# Predictions of a model fitted to DFT

Formula & Method & Remark & Estimated gap with tail states [eV] \\
\hline
amorphous Si$_{0.82}$Ta$_{0.18}$O$_{2.09}$ & ML-HSE06 & a learned potential made the glass & 5.6 \\